Machine-learning estimates, not calculations

Task: estimate the ML-estimated r2SCAN+rVV10 result for Pm-3m RuAl(110) on top of Fd-3m HfW2(100).
Answer: W_sep 4.66 J/m2

Q: What does ML-estimated r2SCAN+rVV10 give for I-42m V3S(110) on top of Fm-3m Ir(110)?
A: The W_sep is 4.58 J/m2.

Q: What does ML-estimated r2SCAN+rVV10 give for P21/c Pd7Se2(100) on top of P6/mmm AlB2(0001)?
A: The W_sep is 3.95 J/m2.

Task: estimate the ML-estimated r2SCAN+rVV10 result for Pm-3m YMg(100) on top of Pm-3m HoRh(100).
Answer: W_sep 3.5 J/m2